Output of a DFT surrogate for real and hypothetical materials (not first-principles results).

ML-r2SCAN+rVV10 with HSE06 band edges run on BaZrS3 (Pnma), Pr on Ba's site, in the growth that favours it most (remark: further charges may be stable) finished: energy of defect formation with the Fermi level at the gap centre = -0.84 eV
ML-r2SCAN+rVV10 with HSE06 band edges run on monolayer BiOCl on In(001) (remark: this method failed a lab check) finished: Schottky barrier to the conduction band = -0.29 eV
ML-r2SCAN+rVV10 run on Ba₃Be₄O₇ (R3̄m) finished: estimated band gap = 4.15 eV
ML-DFT (r2SCAN) run on glassy Ge₁₇Si₃₃As₂₂Te₂₈ (at.%) (remark: a learned potential made the glass) finished: total dielectric constant (electronic + ionic) = 16.5